None of the values below was calculated or measured; each is a machine-learned estimate of what the named method would yield. Some random noise has been added.

The ML-HSE06 result for the neutral-state binding energy of one hydrogen atom in place of a host S atom immediately neighbouring the boron adatom in MoS₂ monolayer is 2.4 eV.
For interstitial C next to interstitial Mn in monoclinic HfO2 (P21/c), ML-HSE06 gives the Eb (neutral defects, positive means attraction) as about 3.68 eV.
Property: binding energy for neutral defects (isolated defects minus complex); system: a complex of Se substituting for O and vanadium substituting for Al in alpha-aluminum(III) oxide (R-3c); ML-HSE06 value: about 0.65 eV.
At the ML-HSE06 level, the association energy (neutral defects, positive means attraction) for Y$_\text{Ga}$–Mn$_\text{i}$ in indium gallium zinc oxide (P2/m, #10, chemically ordered alloy) is 0.3 eV.
Evaluating the binding energy (positive if they attract) (between neutral defects) for the (Mo(i)–Ni(i)) defect complex in cubic Y2O3 with ML-HSE06 gives about 1.5 eV.
Going by ML-HSE06, the binding energy (positive if they attract) (between neutral defects) for Ti_Al-C_i in wurtzite AlN (P63mc) should be about 3.1 eV.
Within the ML-HSE06 approximation, the binding energy of the complex (positive means attraction) for neutral defects for the complex formed by a Ca monovacancy and C at the F position (V_Ca–C_F) in cubic calcium difluoride takes the value 4.6 eV.
